Surrogate-model predictions

formula  space group  system  method  migration barrier [eV]
tetragonal SnO  P4/nmm  interstitial Zr (Zr_i) diffusion, tetragonal, +2 charge state  surrogate HSE06  1.14
cubic In2O3  Ia-3  interstitial Ru (Ru_i) diffusion, bixbyite, neutral  estimated r²SCAN  1.42
Si3N4  P63/m  P migration by the interstitial mechanism, β-phase, charge +3  surrogate HSE06  0.72
BAs  F-43m  Pd migration by the interstitial mechanism, zinc-blende, charge 0  ML-predicted HSE06  1.08
cubic Ta  Im-3m  vacancy-mediated Ga diffusion on the Ta sublattice, bcc  estimated r²SCAN  0.97
cubic CdTe  F-43m  interstitial W (W_i) diffusion, zinc-blende, +2 charge state  estimated r²SCAN  0.99
orthorhombic TiSi2  Fddd  vacancy-mediated P diffusion on the Ti sublattice, C54  ML-estimated r²SCAN  3.64
hexagonal SiC  P63mc  interstitial Co (Co_i) diffusion, 4H, neutral  ML-estimated HSE06  1.54